| formula | symmetry | functional | remark | result |
|---|---|---|---|---|
| KRb4Cl6 | Cc | ML-r2SCAN+rVV10 | - | ΔHf -2.09 eV per atom |
| NpErRb8O8 | P3_221 | ML-DFT-r2SCAN | - | effective mass of holes 22.8 m₀ |
| monolayer WS2 on WSi2(110) | - | ML-r2SCAN+rVV10 with HSE06 band edges | this method failed a lab check | Ec − EF at the interface 0.52 eV |
| Zr24SbO47 | P1 | ML-r2SCAN+U | without LO-TO splitting | ω_max(Γ) 750 cm⁻¹ |